Estimates from a network trained on simulations for known or invented materials (not first-principles results):

TiAlSe3 (Pnnm)
functional: ML-r2SCAN and r2SCAN+rVV10
optical dielectric constant: 8.0